Estimates, from a fitted model

Columns: ML-estimated specific resistance [microhm-centimetres]; ML-estimated incompressibility [GPa]; ML-estimated highest Γ-point phonon frequency [cm⁻¹]
Ba0.5Eu1.5Mg3Cu9As7: 131 76 274
Nb2GeO: 83 192 518
Mn5SiZn2 (I4/mcm): 138 105 386
LaCeSb3 (lanthanum cerium antimonide): 127 60 172
PrFe3Ge2C: 195 143 526
Yb2SiRu5: 93 182 367
CNSc2 (P63/mmc): 49.7 175 712
Cu0.8Ni0.2CdSb (copper nickel cadmium antimonide): 23.2 73 171
Rh4N: 39.7 264 510
Co2GdB2C: 54 181 1043
GdCoGe3: 57 98 310
SrWO3 (strontium tungsten oxide): 17.6 192 665
CdSi (cadmium silicide): 27.2 65 322
P3Pt5 (P4/ncc): 40.6 204 423
Ce2.25Gd0.75InC0.934N0.025: 179 62 342
Ni3Al2S2 (nickel aluminum sulfide): 64 107 427
HoPtN2 (holmium platinum nitride): 59 191 684
Co3S2 (cobalt sulfide): 80 133 379
intermetallic CaNbBi: 113 61 240
SbP: 82 42.0 307
YbCr6Ge6 (ytterbium chromium germanide): 188 115 309